Machine-learning estimates, not calculations

compound	space group	case	theory	migration barrier [eV]
cubic zinc telluride	F-43m	diffusion of the Ti<sub>Zn</sub>-V<sub>Zn</sub> complex, zinc-blende, q = 0	ML-predicted r2SCAN	1.4
hexagonal tantalum nitride	P-6m2	diffusion of the Pt<sub>N</sub>-V<sub>N</sub> complex, WC-type	ML-predicted r2SCAN	4.93
cubic carbon	Fd-3m	diffusion of the W<sub>C</sub>-V<sub>C</sub> complex, diamond-cubic, q = 0	estimated HSE06	8.76
SiC	F-43m	S migration by the interstitial mechanism, 3C, charge +1	ML-r2SCAN	1.85
cubic gallium phosphide	F-43m	diffusion of the Li<sub>Ga</sub>-V<sub>Ga</sub> complex, zinc-blende, q = -5	ML-estimated HSE06	1.89
HfZrO4	Pc	Si migration by the interstitial mechanism, ordered ferroelectric, charge 0	ML-estimated r2SCAN	1.19
hexagonal silicon nitride	P6<sub>3</sub>/m	diffusion of interstitial Pd, β-phase, q = +1	ML-predicted r2SCAN	0.24
tetragonal tin dioxide	P4<sub>2</sub>/mnm	diffusion of the Sb<sub>Sn</sub>-V<sub>Sn</sub> complex, rutile, q = -3	ML-r2SCAN	3.1
rhombohedral lithium tantalate	R3c	diffusion of the S<sub>O</sub>-V<sub>O</sub> complex, rhombohedral, q = +2	surrogate r2SCAN	2.13
monoclinic hafnium oxide	P2<sub>1</sub>/c	diffusion of interstitial Te, monoclinic, q = -2	ML-predicted r2SCAN	1.89
rhombohedral alumina	R-3c	diffusion of interstitial P, corundum, q = +1	ML-HSE06	2.04
Sc2O3	Ia-3	Cu migration by the interstitial mechanism, bixbyite, charge +2	ML-r2SCAN	1.33